Estimates, from a fitted model

Columns: ML-estimated highest optical phonon frequency [cm⁻¹]; ML-estimated enthalpy of formation [eV per atom]; ML-estimated room-temperature thermal conductivity [W m⁻¹ K⁻¹]; ML-estimated Debye temperature θ_D [kelvin]
BaFe2(AsO4)2 is 915, -1.93, 2.42, 354
CuH4Sr2(IO2)2 is 2880, -1.66, 1.23, 236
CaBiBrO2 is 571, -2.10, 1.52, 217
Cu(BrO3)2 is 928, -0.17, 2.11, 239
Fe2Co3Ag8O10 is 608, -0.84, 1.61, 252
GaTe2Cl is 287, -0.61, 1.37, 170
NdAgSb is 166, -0.83, 1.43, 234
LiMnF3 is 524, -3.05, 2.61, 466